{"compound": "Au4 K3 Mn4 Zn1", "space_group": "C2/m, #12", "system": "neutral K vacancy defect (Vac_K), K-rich", "method": "ML-r2SCAN", "formation energy [eV]": 1.48}
{"compound": "a-Al29.1La6.1Mg5.2Si3O41.9N14.7", "method": "ML-r2SCAN+rVV10", "remark": "a learned potential made the glass", "density [g/cm³]": 3.70}
{"compound": "divanadium pentoxide (V2O5)", "space_group": "Pnma, #62", "system": "Cr substituting for vanadium (Cr_V)", "method": "an ML model of the study of a defect (r2SCAN+rVV10, against HSE06's band edges)", "remark": "further charges may be stable", "defect's formation energy in mid-gap, under the growth that favours it [eV]": 0.80}
{"compound": "amorphous gallium-germanium-selenium (21 at.% Ga, 17 at.% Ge and 62 at.% Se)", "method": "ML-r2SCAN+rVV10", "remark": "a learned potential made the glass", "density [g/cm³]": 4.54}